Approximate values: calculated results with some random noise added.

The predicted transition level above valence band (+1/0) for an aluminum–hydrogen defect pair (Al<sub>Zr</sub>–H<sub>i</sub>) in baddeleyite (ZrO<sub>2</sub>), using approximate PBE0, is 1.49 eV.
For a gallium–scandium defect pair (Ga<sub>Hf</sub>–Sc<sub>Hf</sub>) in ordered Hf<sub>0.5</sub>Zr<sub>0.5</sub>O<sub>2</sub> (Pc, No. 7, an ordered alloy) (remark: Ga_Hf–Sc_Hf(-4) can rearrange into a lower defect; some electrons of Ga_Hf–Sc_Hf(-4) may be the host's own; the host may rearrange around Ga_Hf–Sc_Hf(-4)), the approximate HSE transition level above valence band (-2/-4) is about 5.43 eV.
We report the approximate r2SCAN+rVV10 with HSE06 band edges electron barrier for a ScSe(100) contact to IrP<sub>3</sub>(100) (remark: this method failed a lab check: a barrier's change between two metals on one substrate) as 0.87 eV.
Note that the approximate HSE06+SOC segregation energy from the bulk for substitutional In on Si site 4 of plane 4, with 4 Si nearest neighbors, in sample 2 of an amorphous Ti<sub>0.33</sub>Si<sub>0.67</sub> contact to Si is -0.92 eV.
The value we adopt for the approximate r²SCAN unrelaxed work of separation of IrMn/SiO<sub>2</sub> (remark: a learned potential made the glass) is 1.47 J/m².
For vacancy-mediated tin diffusion on the boron sublattice in zinc blende BAs (q = -2) (remark: The r2SCAN search in 216 sites also met a path whose top is at only about 3.6 eV), the approximate r²SCAN migration barrier (in all three dimensions) is about 4.1 eV.
This section concerns a tantalum–vacancy defect pair (Ta<sub>Sn</sub>–V<sub>O</sub>) in rutile SnO<sub>2</sub> (P4<sub>2</sub>/mnm, No. 136), whose transition level above valence band (+3/+1) in approximate PBE0 is about 2.4 eV.
Entry for a cadmium–vacancy defect pair (Cd<sub>Ga</sub>–V<sub>N</sub>) in gallium nitride GaN: approximate r²SCAN lowest energy found relative to the nearest pair (charge +2, 3.73 Å apart) = about 1.24 eV.
For the migration barrier (along [0 1 0]) of Cl migration by the interstitial mechanism in Ga2O3 (C2/m, β-phase, charge +1), approximate HSE yields 0.44 eV.
